* orthorhombic calcium scandium oxide CaSc4O6 (111) [Cmcm]: ML-RPBE energy of carbon adsorption with the revised Perdew–Burke–Ernzerhof (RPBE) functional 2.79 eV
* trigonal Sr2CuIn3 intermetallic [P3m1], (11-22) surface plane: ML-RPBE COOH adsorption energy (RPBE) -1.22 eV
* Ga2Si2O7 [C2/m], (110) surface: an ML model of the study of adsorption in HSE06+D4 (starting from r2SCAN+rVV10's structures) E_ads(H) from HSE06+D4 0.96 eV
* Co2Fe5S8 [P-42m], (110) surface: ML-RPBE CH3 adsorption energy (RPBE) 0.82 eV
* hexagonal indium zirconium nitride InZr3N2 (10-12) [P63/mmc]: ML-RPBE energy of carbon adsorption with the revised Perdew–Burke–Ernzerhof (RPBE) functional 1.61 eV
* Fe24Co6SiGe3P20Rh18 [P21/m], (10-1) surface: ML-r2SCAN meta-GGA DFT-r2SCAN adsorption energy of atomic hydrogen -0.57 eV
* monoclinic uranium rhenium carbide U2Re2C3 (001) [C2/m]: ML-r2SCAN meta-GGA DFT-r2SCAN adsorption energy of atomic hydrogen -0.94 eV
* HfZrTiRh [Imm2], (010) surface: ML-RPBE energy of hydrogen adsorption with the revised Perdew–Burke–Ernzerhof (RPBE) functional -0.91 eV
* AgPdTe3 [C2/c], (010) surface: ML-RPBE energy of oxygen adsorption with the revised Perdew–Burke–Ernzerhof (RPBE) functional 1.86 eV
* monoclinic Zr5P2Te4 (001) [C2/m]: ML-r2SCAN meta-GGA E_ads of OOH (r2SCAN) 3.31 eV
* monoclinic scandium hafnium iodide Sc5HfI4 (40-1) [C2/m]: ML-BEEF-vdW, on RPBE's structures ΔE_ads of O* (DFT, BEEF-vdW) -2.81 eV
* Ti3InN [Cmcm], (010) surface: ML-r2SCAN meta-GGA DFT-r2SCAN adsorption energy of atomic fluorine -2.56 eV
* tetragonal Li7B16Ru (100) [I4/m]: an ML model of the study of adsorption in HSE06+D4 (starting from r2SCAN's structures) E_ads(H) from HSE06+D4 -1.05 eV
* RhBi [P63/mmc], (20-23) surface: ML-RPBE energy of chlorine adsorption with the revised Perdew–Burke–Ernzerhof (RPBE) functional -0.46 eV
* orthorhombic vanadium chromium oxide V14Cr7O3 (010) [Pca21]: ML-RPBE energy of hydrogen adsorption with the revised Perdew–Burke–Ernzerhof (RPBE) functional -0.90 eV
* NbSeCl3 [P2/c], (010) surface: ML-RPBE energy of carbon adsorption with the revised Perdew–Burke–Ernzerhof (RPBE) functional 4.64 eV
* Cs2PtC2 [P-3m1], (10-10) surface: ML-RPBE energy of carbon adsorption with the revised Perdew–Burke–Ernzerhof (RPBE) functional 4.12 eV
* Mn6Co9Si4B [F222], (100) surface: ML-RPBE energy of nitrogen adsorption with the revised Perdew–Burke–Ernzerhof (RPBE) functional -0.87 eV
* orthorhombic BaCaZn3Sn16Pt47 (100) [Amm2]: ML-r2SCAN meta-GGA DFT-r2SCAN adsorption energy of atomic nitrogen 0.95 eV
* trigonal lithium scandium zirconium sulfide LiScZr5S8 (10-10) [P31]: ML-BEEF-vdW, on RPBE's structures adsorption energy ΔE_ads of CO calculated with the BEEF-vdW functional -1.62 eV
* trigonal PdAu2 intermetallic [P-3m1], (0001) surface plane: ML-RPBE energy of sulfur adsorption with the revised Perdew–Burke–Ernzerhof (RPBE) functional 0.23 eV
* orthorhombic Ir6ZnHf5 intermetallic [Cmmm], (131) surface plane: an ML model of the study of adsorption in HSE06 (starting from r2SCAN's structures) energy of adsorption of CO from the Heyd–Scuseria–Ernzerhof (HSE06) functional -1.99 eV
* rhombohedral Cs2PtTe3O12 (0001) [R-3m]: an ML model of the study of adsorption in HSE06 (starting from r2SCAN's structures) energy of adsorption of OH from the Heyd–Scuseria–Ernzerhof (HSE06) functional 0.97 eV
* tetragonal V6FeSi4NiMo6 (001) [P4/n]: ML-r2SCAN meta-GGA DFT-r2SCAN adsorption energy of atomic oxygen -1.94 eV